Surrogate-model predictions

| Formula | Symmetry | Case | Method | Remark | Result |
|---|---|---|---|---|---|
| LiSrAs | P63/mmc | As vacancy, in the growth that favours it most | ML-r2SCAN+rVV10 with HSE06 band edges | further charges may be stable | formation energy with Fermi level in mid gap 0.53 eV |
| Ca₃MgSnTe₅ | #156 | Hᵢ | an ML model of the study of a defect (r2SCAN+rVV10, against HSE06's band edges) | further charges may be stable | defect's formation energy in mid-gap, under the growth that favours it 1.22 eV |
| Ge4SeS3 | P-1 | F on Se's site, in the growth that favours it most | ML-r2SCAN+rVV10 with HSE06 band edges | further charges may be stable | formation energy with Fermi level in mid gap 1.25 eV |
| Ge₄RaRh₂S₆ | #61 | V_Ra, in the growth environment that most promotes this defect | ML-r2SCAN with HSE06 band edges | further charges may be stable | formation energy with Fermi level in mid gap 0.80 eV |
| O₈W₃Zn₂ | #186 | N_O, in the growth environment that most promotes this defect | ML-r2SCAN with HSE06 band edges | further charges may be stable | formation energy with Fermi level in mid gap 0.90 eV |
| LaNaS₄Si | #4 | Mg_La | an ML model of the study of a defect (r2SCAN+rVV10, against HSE06's band edges) | further charges may be stable | defect's formation energy in mid-gap, under the growth that favours it 0.60 eV |
| PbTi3O7 | P21/m | N on O's site, in the growth that favours it most | ML-r2SCAN with HSE06 band edges | further charges may be stable | formation energy with Fermi level in mid gap 2.03 eV |
| AgAl₃P₂Se₂ | #115 | V_Al, in the growth environment that most promotes this defect | ML-r2SCAN with HSE06 band edges | further charges may be stable | formation energy with Fermi level in mid gap 2.83 eV |
| AtMnO₆Rb | #149 | Cuᵢ | an ML model of the study of a defect (r2SCAN, against HSE06's band edges) | further charges may be stable | defect's formation energy in mid-gap, under the growth that favours it 0.69 eV |
| Bi₂O₄Sr | #12 | Cl_O, in the growth environment that most promotes this defect | ML-r2SCAN+rVV10 with HSE06 band edges | further charges may be stable | formation energy with Fermi level in mid gap 0.92 eV |
| HfTiSnO6 | Pna21 | interstitial Sn, in the growth that favours it most | ML-r2SCAN with HSE06 band edges | further charges may be stable | formation energy with Fermi level in mid gap 1.39 eV |
| Hf₇O₁₆Si | #2 | Hᵢ | an ML model of the study of a defect (r2SCAN, against HSE06's band edges) | further charges may be stable | defect's formation energy in mid-gap, under the growth that favours it 0.94 eV |
| O₃Sc₂ | #206 | Mg_Sc | an ML model of the study of a defect (r2SCAN, against HSE06's band edges, with one trapped carrier's self-interaction removed) | further charges may be stable | defect's formation energy in mid-gap, under the growth that favours it -0.08 eV |
| Mg3HgSe4 | P-43m | Al on Mg's site, in the growth that favours it most | ML-r2SCAN+rVV10 with HSE06 band edges | further charges may be stable | formation energy with Fermi level in mid gap -0.29 eV |
| ordered Hg₀.₁₂₅Cd₀.₈₇₅Te | #216 | F_Te, in the growth environment that most promotes this defect | ML-r2SCAN+rVV10 with HSE06 band edges | further charges may be stable | formation energy with Fermi level in mid gap 1.39 eV |
| InSiP2 | P-4m2 | interstitial Si, in the growth that favours it most | ML-r2SCAN with HSE06 band edges | further charges may be stable | formation energy with Fermi level in mid gap 2.69 eV |
| P₂PtSi₃ | #1 | Ge_P, in the growth environment that most promotes this defect | ML-r2SCAN with HSE06 band edges | further charges may be stable | formation energy with Fermi level in mid gap 0.54 eV |
| ordered Sn₀.₇₅Ge₀.₂₅O₂ | #71 | Zn_Sn | an ML model of the study of a defect (r2SCAN, against HSE06's band edges) | further charges may be stable | defect's formation energy in mid-gap, under the growth that favours it 3.11 eV |
| GeSiO4 | P3121 | interstitial Al | an ML model of the study of a defect (r2SCAN, against HSE06's band edges) | further charges may be stable | defect's formation energy in mid-gap, under the growth that favours it 3.19 eV |
| ordered InAs₀.₇₅P₀.₂₅ | #25 | Y_In, in the growth environment that most promotes this defect | ML-r2SCAN+rVV10 with HSE06 band edges | further charges may be stable | formation energy with Fermi level in mid gap 1.69 eV |
| β-Bi₂O₁₁Ti₄ | - | V_O, in the growth environment that most promotes this defect | ML-r2SCAN with HSE06 band edges | further charges may be stable | formation energy with Fermi level in mid gap -0.21 eV |
| Nb₂O₁₂Sr₄Te | #160 | V_Sr, in the growth environment that most promotes this defect | ML-r2SCAN with HSE06 band edges | further charges may be stable | formation energy with Fermi level in mid gap 1.33 eV |
| MgRh2Se4 | Fd-3m | Ge on Se's site, in the growth that favours it most | ML-r2SCAN with HSE06 band edges | further charges may be stable | formation energy with Fermi level in mid gap 2.08 eV |
| Al₂P₄Sr₃ | #15 | Alᵢ, in the growth environment that most promotes this defect | ML-r2SCAN+rVV10 with HSE06 band edges | further charges may be stable | formation energy with Fermi level in mid gap 2.26 eV |
| O₅SiTiZn | #15 | Ti_Zn, in the growth environment that most promotes this defect | ML-r2SCAN with HSE06 band edges | further charges may be stable | formation energy with Fermi level in mid gap -2.08 eV |
| Al₂O₅Sn | #63 | Ptᵢ | an ML model of the study of a defect (r2SCAN, against HSE06's band edges, with one trapped carrier's self-interaction removed) | further charges may be stable | defect's formation energy in mid-gap, under the growth that favours it 2.99 eV |
| Cd2ZnO3 | Imm2 | Cl on O's site, in the growth that favours it most | ML-r2SCAN with HSE06 band edges | further charges may be stable | formation energy with Fermi level in mid gap -0.74 eV |
| DyPtSb | #216 | C_Sb, in the growth environment that most promotes this defect | ML-r2SCAN with HSE06 band edges | further charges may be stable | formation energy with Fermi level in mid gap 4.69 eV |
| beta-Al₂Ca₃N₄ | - | Mg_Al, in the growth environment that most promotes this defect | ML-r2SCAN with HSE06 band edges | further charges may be stable | formation energy with Fermi level in mid gap 0.36 eV |
| KLi₄NbO₅ | #2 | Mg_Li, in the growth environment that most promotes this defect | ML-r2SCAN with HSE06 band edges | further charges may be stable | formation energy with Fermi level in mid gap -0.12 eV |
| C₇Y₄ | #14 | Zn_C, in the growth environment that most promotes this defect | ML-r2SCAN with HSE06 band edges | further charges may be stable | formation energy with Fermi level in mid gap 2.26 eV |
| Al₃BGa₁₂P₁₆ | #217 | Ni_Ga | an ML model of the study of a defect (r2SCAN, against HSE06's band edges) | further charges may be stable | defect's formation energy in mid-gap, under the growth that favours it 1.47 eV |